Estimated by a model fitted to DFT

| Crystal | Symmetry | Case | Method | Result |
|---|---|---|---|---|
| bixbyite In2O3 | - | Ti at an In site beside substitutional S on the O sublattice | ML-estimated HSE06 | binding energy (positive if they attract) (S_O(+4) + Ti_In(+1) → S_O–Ti_In(+5)) -0.59 eV |
| hexagonal La2O3 | P-3m1 | nearest-neighbor pair of a vacancy on the La site and a S_O substitution | surrogate HSE06 | binding energy (positive if they attract) (S_O(+6) + v_La(-1) → S_O–v_La(+5)) 6.01 eV |
| InGaZnO4 | P2/m | complex of Al at an In site and Y at a Ga site, an ordered alloy | ML-predicted HSE06 | E_B (neutral) 0.19 eV |
| diamond cubic Si | Fd-3m | interstitial Cr next to interstitial vanadium (V, which isn't a vacancy) | estimated HSE06 | pair binding energy (neutral defects, > 0 is attractive) 1.11 eV |
| α-Al2O3 | - | S on O's site next to a vacancy of Al | surrogate HSE06 | defect-pair binding energy for S_O(+2) + v_Al(+2) → S_O–v_Al(+4) 6.74 eV |
| wurtzite ZnO | - | complex of interstitial lithium and a zinc interstitial | ML-estimated HSE06 | pair binding energy (Li_i(+1) + Zn_i(+2) → Li_i–Zn_i(+3)) -0.82 eV |
| anatase TiO2 | - | Li substituting for Ti and a single N atom replacing O side by side | ML-estimated HSE06 | binding energy for Li_Ti(-1) + N_O(+5) → Li_Ti–N_O(+4) 3.45 eV |
| 2H-MoS2 | P63/mmc | lanthanum at a molybdenum site beside a fluorine atom occupying a sulfur site | ML-estimated HSE06 | fixed-charge binding energy for F_S(0) + La_Mo(-1) → F_S–La_Mo(-1) 1.13 eV |
| polar orthorhombic HfO2 | - | vacancy of O next to interstitial Cr | ML-estimated HSE06 | fixed-charge binding energy (q = +5) -0.6 eV |
| α-quartz SiO2 | - | nearest-neighbor pair of a Li interstitial and Al replacing a Si atom | ML-estimated HSE06 | reaction energy gain for Al_Si(0) + Li_i(+1) → Al_Si–Li_i(+1) 0.27 eV |
| wurtzite GaN | - | nearest-neighbor pair of Ni substituting for Ga and F at a N site | estimated HSE06 | pair binding energy at total charge -1 0.85 eV |
| zinc-blende GaP | - | Ta_Ga-Mn_i complex | ML-predicted HSE06 | binding energy for Ta_Ga(+2) + Mn_i(+1) → Ta_Ga–Mn_i(+3) -0.45 eV |
| rutile SnO2 | - | N-on-O substitution adjacent to an interstitial Mn atom | ML-HSE06 | neutral complex dissociation energy 1.42 eV |
| alpha-SnO | P4/nmm | Al on Sn's site next to S on O's site | ML-predicted HSE06 | defect-pair binding energy for Al_Sn(-1) + S_O(0) → Al_Sn–S_O(-1) 0.14 eV |
| SiGe, ordered as zinc blende (the real alloy is random) | - | As on the Si site next to Li at a Si site | ML-predicted HSE06 | binding energy (positive if they attract) (As_Si(+1) + Li_Si(-1) → As_Si–Li_Si(0)) 0.47 eV |
| orthorhombic Si2N2O | - | nearest-neighbor pair of In replacing a Si atom and an Al atom occupying a Si site | surrogate HSE06 | stabilization energy of the pair in Al_Si(-1) + In_Si(0) → Al_Si–In_Si(-1) 0.29 eV |
| zinc-blende SiC | - | B on Si's site next to interstitial Mn | ML-HSE06 | binding energy in the neutral charge state 3.24 eV |
| zinc-blende GaAs | - | silver at a gallium site next to scandium replacing a gallium atom | estimated HSE06 | neutral complex dissociation energy 0.05 eV |
| zinc-blende ZnS | - | nearest-neighbour pair of the O-on-S substitution and Te occupying one S site | ML-HSE06 | charge-neutral pair binding energy 0.28 eV |
| Hf0.5Zr0.5O2 in hafnia's polar orthorhombic form, with Hf and Zr in alternate (001) planes | - | Ge_Hf-La_Hf complex | surrogate HSE06 | binding energy of the pair in charge state -3 -0.07 eV |
| C | Fd-3m | As on C's site next to Mn on C's site | estimated HSE06 | binding energy evaluated at the conduction band's bottom 2.53 eV |
| bulk 2H-WSe2 | - | C_Se-H_i complex | ML-predicted HSE06 | binding energy for all-neutral constituents 2.43 eV |
| rutile GeO2 | - | Be_Ge-Sb_Ge complex | estimated HSE06 | complex binding energy, Be_Ge(0) + Sb_Ge(+1) → Be_Ge–Sb_Ge(+1) 0.35 eV |
| bulk 2H-WS2 | - | Nb_W-Sb_W complex | estimated HSE06 | energy released by the reaction Nb_W(-1) + Sb_W(-1) → Nb_W–Sb_W(-2) -0.57 eV |
| zinc-blende GaSb | - | substitutional Re on the Ga sublattice next to a missing Sb atom | estimated HSE06 | binding energy of the neutral pair 1.09 eV |
| c-BN | - | Cu substituting for B paired with Sb in place of one B atom | ML-HSE06 | association energy for Cu_B(0) + Sb_B(+2) → Cu_B–Sb_B(+2) 0.67 eV |
| bromellite (BeO) | - | F on the O sublattice immediately neighbouring Re on the Be sublattice | ML-predicted HSE06 | binding energy (positive if they attract) (F_O(+1) + Re_Be(+2) → F_O–Re_Be(+3)) -1.43 eV |
| MgO | Fm-3m | vacant Mg site paired with one Be atom in place of a host Mg atom at nearest-neighbour distance | estimated HSE06 | charge-conserving binding energy for Be_Mg(0) + v_Mg(-1) → Be_Mg–v_Mg(-1) 0.83 eV |
| monoclinic ZrO2 | - | Be substituting for Zr next to substitutional Ga on the Zr sublattice | ML-estimated HSE06 | binding energy with the Fermi level at the host's own trapped hole's level 0.7 eV |
| bixbyite Sc2O3 | - | Ba_Sc substitution paired with Br on the O site | estimated HSE06 | binding energy (attraction positive) for Ba_Sc(+1) + Br_O(+3) → Ba_Sc–Br_O(+4) 0.59 eV |
| cubic Y2O3 | - | Hf replacing an Y atom paired with interstitial Li | ML-HSE06 | neutral-state association energy 0.47 eV |
| hafnon, HfSiO4 | - | selenium in place of one oxygen atom paired with an extra, interstitial copper atom | ML-HSE06 | energy gain upon Se_O(+3) + Cu_i(+2) → Se_O–Cu_i(+5) -1.37 eV |